Approximate values from a learned model for possibly hypothetical materials.

Within ML-r²SCAN, K2Li14Zr3O14 in Immm is found to have a predicted E_gap of 4.80 eV. a tetragonal Ag2 Be1 Ge1 S4(0 0 1) slab in I-4 was studied in ML-r²SCAN, where its ionization potential equals 5.96 eV. A single ruthenium impurity atom in cubic Ir in Fm-3m was studied in ML-r²SCAN, where its ΔH_sol (elemental solute reference) equals -0.16 eV. trigonal MnH13C16O6 in P3m1 was studied in ML-HSE06, where its predicted E_gap equals 3.89 eV. Within ML-HSE06 with spin–orbit coupling, InP/Hg0.5Cd0.5S on InP(001) (remark: this method failed a lab check) is found to have a conduction-band edge of Hg0.5Cd0.5S above that of InP of -0.67 eV. Within ML-r²SCAN+U and HSE06, monoclinic Hf1 O5 P1 Zn1 in C2/c is found to have a high-frequency dielectric constant ε∞ of 3.27. A neutral missing nitrogen atom in orthorhombic B5 C2 Li2 N3 in C222_1 (N-rich) was studied in ML-r²SCAN, where its E_form equals 7.00 eV. Within ML-r²SCAN+U, YTa2O5N in I222 (at 300 K) is found to have an isotopically pure lattice thermal conductivity of 3.18 W/(m·K). Within ML-r²SCAN, hexagonal C2 Ge3 Pd4 Sm5 in P6_3/mcm is found to have a bulk elastic modulus of 101 GPa. Ba2BiCoO5 in Ama2 was studied in ML-r²SCAN+U, where its E_form equals -2.08 eV/atom. monoclinic Mg1 O6 Sr5 in C2/m was studied in ML-r²SCAN, where its static relative permittivity equals 28.1. a tetragonal O2 S1 Y2(1 0 1) slab in I4/mmm (from the bulk band edges) was studied in ML-HSE06, where its ionization potential equals 4.65 eV. Within ML-r²SCAN with HSE06 band edges, Mg2Cu/AlGaN2(000-1) (remark: this method failed a lab check) is found to have an Ec − EF at the interface of 1.74 eV. rhombohedral As3 Cs1 O12 Zr2 in R-3c (at 300 K) was studied in ML-r²SCAN, where its isotopically pure lattice thermal conductivity equals 1.41 W/(m·K). tetragonal B2 Fe2 O15 Ta4 in P-4 was studied in ML-GW (G₀W₀@r²SCAN), where its predicted E_gap equals 2.04 eV. triclinic Au2 Ge1 O22 Se1 Ti7 in P-1 was studied in ML-r²SCAN, where its effective mass of a hole (m*h) equals 5.0 m_0.